Surrogate-model predictions

Within surrogate r2SCAN, Br migration by the vacancy mechanism in NiSi2 [Fm-3m] (fluorite-type, on Si's site, paired with a vacancy of Si) is found to have a migration barrier of 1.61 eV.

Mn interstitial migration in monoclinic HfO2 [P2_1/c] (charge state +1) was studied in ML-r2SCAN, where its migration barrier equals 3.05 eV.

Within ML-predicted r2SCAN, Lu interstitial migration in rutile SnO2 [P4_2/mnm] (charge state +3) is found to have a migration barrier of 1.11 eV.

Ni interstitial migration in wurtzite ZnO [P6_3mc] (charge state 0) was studied in ML-estimated r2SCAN, where its migration barrier equals 0.72 eV.

Within surrogate r2SCAN, B interstitial migration in β-Ga2O3 [C2/m] (charge state -1) is found to have a migration barrier of 1.68 eV.

Within surrogate r2SCAN, C interstitial migration in α-quartz GeO2 [P3_121] (charge state -2) is found to have a migration barrier of 1.95 eV.

In interstitial migration in garnet Y3Al5O12 [Ia-3d] (charge state +1) was studied in ML-HSE06, where its migration barrier equals 0.72 eV.

Within estimated HSE06, Cu interstitial migration in diamond-cubic C [Fd-3m] (charge state -1) is found to have a migration barrier of 1.75 eV.

Within ML-r2SCAN, vacancy-mediated O diffusion on the N sublattice in wurtzite AlN [P6_3mc] (charge state 0) is found to have a migration barrier of 4.92 eV.

Within ML-estimated r2SCAN, Si migration by the interstitial mechanism in BAs [F-43m] (zinc-blende, charge 0) is found to have a migration barrier of 1.08 eV.

Within ML-estimated r2SCAN, Br interstitial migration in fluorite-type CaF2 [Fm-3m] (charge state +1) is found to have a migration barrier of 1.1 eV.

Within surrogate r2SCAN, Br interstitial migration in rhombohedral LiTaO3 [R3c] (charge state -1) is found to have a migration barrier of 1.13 eV.